Surrogate-model predictions

cubic boron monoarsenide, Sr-Sc pair (Sr<sub>B</sub>–Sc<sub>B</sub>); ML-estimated DFT-HSE06; association energy for Sc<sub>B</sub>[0] + Sr<sub>B</sub>[0] → (Sc<sub>B</sub>-Sr<sub>B</sub>)[0] (positive if bound): 0.34 eV
monoclinic zirconium oxide [P2<sub>1</sub>/c, No. 14], vacancy-Na pair (v<sub>Zr</sub>–Na<sub>Zr</sub>); ML-DFT-HSE06; association energy for Fermi level at the host's own trapped hole's level (positive if bound): 0.64 eV
c-elemental silicon, Mn-Al pair (Mn<sub>i</sub>–Al<sub>Si</sub>); surrogate DFT-HSE06; association energy for Al<sub>Si</sub>[1−] + Mn<sub>i</sub>[1+] → (Al<sub>Si</sub>-Mn<sub>i</sub>)[0] (positive if bound): 0.73 eV
α-Al2O3 [R-3c], W on Al's site next to interstitial Cu; surrogate DFT-HSE06; association energy for W<sub>Al</sub>[1+] + Cu<sub>i</sub>[1+] → (W<sub>Al</sub>-Cu<sub>i</sub>)[2+] (positive if bound): 0.16 eV
ceria (CeO2) [Fm-3m], Nb on Ce's site next to interstitial vanadium (V, which isn't a vacancy); ML-predicted DFT-HSE06; association energy for neutral pair from neutral constituents (positive if bound): 1.09 eV
rutile titania [P4<sub>2</sub>/mnm, No. 136], F-Mg pair (F<sub>i</sub>–Mg<sub>Ti</sub>); ML-DFT-HSE06; association energy for Mg<sub>Ti</sub>[2−] + F<sub>i</sub>[0] → (Mg<sub>Ti</sub>-F<sub>i</sub>)[2−] (positive if bound): 0.27 eV
ferroelectric orthorhombic hafnium dioxide, W-B pair (W<sub>Hf</sub>–B<sub>Hf</sub>); ML-DFT-HSE06; association energy for B<sub>Hf</sub>[2−] + W<sub>Hf</sub>[4−] → (B<sub>Hf</sub>-W<sub>Hf</sub>)[6−] (positive if bound): -0.31 eV
monoclinic gallia, Sn-Ca pair (Sn<sub>Ga</sub>–Ca<sub>Ga</sub>); ML-DFT-HSE06; association energy for Ca<sub>Ga</sub>[1−] + Sn<sub>Ga</sub>[1+] → (Ca<sub>Ga</sub>-Sn<sub>Ga</sub>)[0] (positive if bound): 0.42 eV
CuAu-I ordered As<sub>2</sub>GaIn, H-Re pair (H<sub>i</sub>–Re<sub>In</sub>), ordered alloy; surrogate DFT-HSE06; association energy for Re<sub>In</sub>[1+] + H<sub>i</sub>[1+] → (Re<sub>In</sub>-H<sub>i</sub>)[2+] (positive if bound): -0.1 eV
zinc-blende GaAs [F-43m], S on As's site next to Zr on Ga's site; ML-DFT-HSE06; association energy for S<sub>As</sub>[1+] + Zr<sub>Ga</sub>[1+] → (S<sub>As</sub>-Zr<sub>Ga</sub>)[2+] (positive if bound): -0.3 eV
zinc-blende indium(III) phosphide [F-43m, No. 216], vacancy-As pair (v<sub>In</sub>–As<sub>In</sub>); estimated DFT-HSE06; association energy for As<sub>In</sub>[1+] + v<sub>In</sub>[2−] → (As<sub>In</sub>-v<sub>In</sub>)[1−] (positive if bound): 1.47 eV
bixbyite indium sesquioxide [Ia-3, No. 206], K-Se pair (K<sub>i</sub>–Se<sub>O</sub>); ML-DFT-HSE06; association energy for Fermi level at the host's own trapped hole's level (positive if bound): -1.93 eV
4H-carborundum, Na-Al pair (Na<sub>i</sub>–Al<sub>C</sub>); estimated DFT-HSE06; association energy for neutral pair from neutral constituents (positive if bound): 2.66 eV
carbon [Fd-3m, No. 227], C-Cl pair (C<sub>i</sub>–Cl<sub>C</sub>); ML-DFT-HSE06; association energy for Cl<sub>C</sub>[0] + C<sub>i</sub>[0] → (Cl<sub>C</sub>-C<sub>i</sub>)[0] (positive if bound): 6.18 eV
quartz (silicon dioxide) [P3<sub>2</sub>21, No. 154], Na-As pair (Na<sub>Si</sub>–As<sub>O</sub>); ML-DFT-HSE06; association energy for neutral pair from neutral constituents (positive if bound): 7.35 eV
beta-trisilicon tetranitride, Sc-Ga pair (Sc<sub>Si</sub>–Ga<sub>N</sub>); ML-predicted DFT-HSE06; association energy for Fermi level at the valence band maximum (positive if bound): 3.63 eV